Estimated by a model fitted to DFT

At the ML-r2SCAN+rVV10 level, hexagonal InN(0001)B with a tetragonal Ti2N(110) overlayer (remark: this method failed a lab check: work of separation) shows an interfacial work of separation of 4.52 J m⁻².
At the ML-r2SCAN+rVV10 level, sillenite Bi12GeO20(110) with a cubic Sc2O3(110) overlayer shows an interfacial work of separation of 1.35 J m⁻².
According to ML-r2SCAN+rVV10, orthorhombic ZnSb(001) with a fluorite-type PtIn2(111) overlayer (remark: this method failed a lab check: work of separation) has an interfacial work of separation of 1.01 J m⁻².
According to ML-r2SCAN+rVV10, Imm2 Cu2GeTe3(010) on R-3m NaN3(11-20) (remark: this method failed a lab check: work of separation) has an interfacial work of separation of 0.34 J m⁻².
At the ML-r2SCAN+rVV10 level, zircon-type TbAsO4(100) with a Td-WTe2(001) overlayer (remark: this method failed a lab check: work of separation) shows an interfacial work of separation of 0.31 J m⁻².
According to ML-r2SCAN+rVV10, cubic Li3Sb(111) with a rhombohedral In6WO12(0001) overlayer has an interfacial work of separation of 1.14 J m⁻².
At the ML-r2SCAN+rVV10 level, the Ir(111)–B-terminated AlB2(0001) (aluminium diboride type) interface (remark: this method has passed no lab check, and failed one on pairs that react) shows an interfacial work of separation of 3.72 J m⁻².
According to ML-r2SCAN+rVV10, ferroelectric orthorhombic HfO2(110) with a tetragonal TiGa3(101) overlayer (remark: this method failed a lab check: work of separation) has an interfacial work of separation of 1.54 J m⁻².
At the ML-r2SCAN+rVV10 level, cubic NbRuSb(100) with a B2 TbMg(100) overlayer (remark: this method failed a lab check: work of separation) shows an interfacial work of separation of 2.8 J m⁻².
According to ML-r2SCAN+rVV10, rhombohedral CuGaO2(01-12) with a rhombohedral GeTe(11-20) overlayer has an interfacial work of separation of 0.65 J m⁻².
At the ML-r2SCAN+rVV10 level, fcc Au(111) with an A15 Nb3Au(110) overlayer shows an interfacial work of separation of 3.89 J m⁻².
At the ML-r2SCAN+rVV10 level, NaCl-type ThGe(100) with a cubic V3Si(100) overlayer shows an interfacial work of separation of 2.66 J m⁻².
According to ML-r2SCAN+rVV10, orthorhombic LaScO3(111) with a tetragonal VNi3(101) overlayer (remark: this method failed a lab check: work of separation) has an interfacial work of separation of 2.39 J m⁻².
At the ML-r2SCAN+rVV10 level, tetragonal ZnF2(100) with a tetragonal MoSi2(001) overlayer (remark: this method failed a lab check: work of separation) shows an interfacial work of separation of 1.65 J m⁻².
According to ML-r2SCAN+rVV10, cubic Nb3Ge(111) with a hexagonal La(0001) overlayer has an interfacial work of separation of 2.81 J m⁻².
According to ML-r2SCAN+rVV10, α-SrBr2(100) with a hexagonal YCuO2(10-10) overlayer has an interfacial work of separation of 1.03 J m⁻².